Learned estimates of DFT results for known or invented materials.

| crystal | functional | remark | dens. [g/cc] |
|---|---|---|---|
| amorphous Co49B20P31 | ML-DFT-r2SCAN | a learned potential made the glass | 6.44 |
| amorphous 35.1Ga2O3·64.9SiO2 | ML-r²SCAN+rVV10 | a learned potential made the glass | 3.45 |
| amorphous Al79Hf17Ta4 oxide | ML-r²SCAN+rVV10 | a learned potential made the glass | 4.87 |
| amorphous Zn55La25B20 oxynitride with 47% N | ML-r²SCAN+rVV10 | a learned potential made the glass | 5.40 |
| Fe65Co21Si14 glass | ML-DFT-r2SCAN | a learned potential made the glass | 7.45 |
| amorphous 48.3HfO2·39.3TiO2·12.4Al2O3 | ML-r²SCAN+rVV10 | a learned potential made the glass | 6.45 |
| amorphous Ge12Sb65Te23 | ML-r²SCAN+rVV10 | a learned potential made the glass | 6.02 |
| amorphous Si0.77Al0.2Y0.03O0.665N0.813 | ML-r²SCAN+rVV10 | a learned potential made the glass | 2.96 |
| amorphous 42ZrO2·31SnO2·18GeO2·9WO3 | ML-r²SCAN+rVV10 | a learned potential made the glass | 5.70 |
| amorphous Ti56W44 oxide | ML-r²SCAN+rVV10 | a learned potential made the glass | 4.89 |
| amorphous Ge45Sn35Se20 | ML-r²SCAN+rVV10 | a learned potential made the glass | 5.57 |
| amorphous Hf23Sb25Se52 | ML-r²SCAN+rVV10 | a learned potential made the glass | 7.06 |